Rough figures, taken from calculations and perturbed at random.

The table lists the approximate r2SCAN+rVV10 with HSE06 band edges CBM of CF relative to InSe for 1L-CF/1L-InSe as about 0.00 eV.
The approximate r2SCAN meta-GGA value of the segregation energy E<sub>seg</sub> from the In<sub>0.5</sub>Ga<sub>0.5</sub>As interior for P substituting for As at the In<sub>0.5</sub>Al<sub>0.5</sub>As/In<sub>0.5</sub>Ga<sub>0.5</sub>As(001) heterointerface (1.44·10¹⁴ at./cm²) is -0.04 eV.
For the H<sub>i</sub>–O<sub>i</sub> complex in monoclinic ZrO<sub>2</sub>, we find the approximate HSE06 hybrid DFT (-3/-1) defect level above the top of the valence band to be 3.80 eV.
For the metastable (-2/-1) defect level above the top of the valence band of Mg on Hf's site next to Zr on Hf's site in monoclinic HfO2 (P21/c), approximate r2SCAN meta-GGA yields 0.50 eV.
The GB segregation free energy obtained with approximate r2SCAN meta-GGA for vanadium dissolved in Cu at 450 K is about -0.33 eV.
The entry for Zr3Lu on amorphous HfO2 (remark: a learned potential made the glass; doubtful) records the approximate r2SCAN with HSE06 band edges p-type Schottky barrier as about 4.49 eV.
